Approximate values from a learned model for possibly hypothetical materials

Formula	Symmetry	Method	Remark	Result
Ba2Sr2ZnPd12	Im-3m	ML-r²SCAN	-	enthalpy of formation -0.47 eV atom⁻¹
AgIn(SeO4)2	C2/m	ML-r²SCAN+U and HSE06	-	ε_s 8.4
CaPdZn2	P2/m	ML-r²SCAN	-	plasma energy 5.30 eV
69HfO2-19BaO-12MgO glass (mol%)	-	ML-r²SCAN	a learned potential made the glass	static k value 16.6